README: all listed values are machine-learned estimates of what the stated method would give and should not be cited as calculations or measurements. Some random noise has been added.

Estimated HSE06 pair binding energy for the first-neighbour pair formed by N at a site normally held by O and Sb substituting for O in rhombohedral LaAlO3 (remark: all defects neutral): 1.2 eV.
Result for interstitial Ag and F at a site normally held by N in adjacent positions in the GaN (P63mc) lattice, estimated HSE06 level, defect-pair binding energy (all species neutral, positive for attraction): 2.0 eV.
Going by estimated r2SCAN, the segregation energy (final minus initial energy as the dopant leaves the semiconductor interior for the best interface site) for an interface between CaGe and SiGe(001) containing Mg substituting for Si (remark: an idealized interface) should be -1.4 eV.
Entry for the nearest-neighbour configuration of Pt on a host lattice site and the S-on-Si substitution in Si (remark: all defects neutral): estimated HSE06 defect-pair binding energy = 2.11 eV.
The estimated HSE06 prediction for the binding energy of SiGe, ordered as zinc blende (the real alloy is random) with an interstitial Zn atom sitting right next to Li at a site normally held by Ge (remark: all defects neutral) is 4.4 eV.
In this work, the total cluster binding energy for a vacancy decorated with two Ga and two Zn on adjacent substitutional sites in Ge (remark: all defects neutral) at the estimated HSE06 level is about 2.9 eV.
According to estimated r2SCAN, the energy of segregation (dopant at the optimal interface site minus dopant in the semiconductor) for interstitial Zn at the junction of amorphous Y2O3 and SiGe(001) (remark: an idealized interface; a learned potential made the glass) equals -1.8 eV.
Our estimated r2SCAN+rVV10 estimate of the relaxed separation work (lower of the values for leaving the impurity on the film or on the substrate) for W(110) on YF3(001) (β-YF3 structure) with a sheet density of 6.9e14 H atoms per cm² trapped beneath the film (remark: this method failed a lab check: a work of adhesion's change between two substrates) is 0.7 J/m².
We consider interstitial Al and the Si_Hf substitutional defect on neighbouring sites in HfZrO4, for which the estimated HSE06 pair stabilization energy (energy saved by combining two neutral defects into a neutral complex) is 2.70 eV.
With the estimated r2SCAN functional, the bulk-to-interface segregation energy for substitutional Si on the Ge site where HfAl3 meets Ge(110) (remark: an idealized interface) works out to -0.3 eV.
